| Formula | Space group | Functional | Remark | Pressure derivative of the band gap [meV/GPa] |
|---|---|---|---|---|
| YTeO4Br | C2/m, No. 12 | ML-r²SCAN | - | 12 |
| Cs2MoS4 | Pnma, No. 62 | ML-r2SCAN+rVV10 | - | -55 |
| ordered Rb0.5Na0.5HoTe2 | Pnma, No. 62 | ML-r²SCAN | 4f levels left out | -71 |
| Dy2Lu3Cu2Te2Se2O20 | P-1 | ML-r²SCAN | 4f levels left out | 4 |
| Sr2Mn2B2Mo6O19 | P-1, No. 2 | ML-r2SCAN+U | - | -16 |
| MgFeSiO4 | Pnma | ML-r2SCAN+U | - | 6 |
| MgSc2HfTe6 | P-31c, No. 163 | ML-r2SCAN+rVV10 | - | -68 |
| Ba2Zn7F18 | P-1, No. 2 | ML-r2SCAN+U | - | 33 |
| Sr3WN4 | Pbca | ML-r²SCAN | - | 29 |
| KGdCaWO6 | P21 | ML-r²SCAN | - | 13 |
| Na4Al3Zn3AgS10 | C2, No. 5 | ML-r²SCAN | - | 73 |
| Ag3BiSb2S6 | P-1 | ML-r²SCAN | - | -88 |